# Surrogate-model predictions for real and hypothetical materials (not simulated directly)

Task: estimate the ML-HSE06 result for Ga-site Si in monoclinic AgZnGaTe3 [Cm, no. 8] (remark: further charges may be stable).
Answer: (+/0) defect level above the top of the valence band 0.89 eV

Q: What does ML-r2SCAN give for tetragonal Zr6Pb2O [P4/mnc, no. 128]?
A: The ρ(300 K) is 109 μΩ-cm.